{"compound": "Rb2TeWS4", "space_group": "Fddd", "method": "ML-r2SCAN+rVV10", "CBM effective mass [m_e]": 1.9}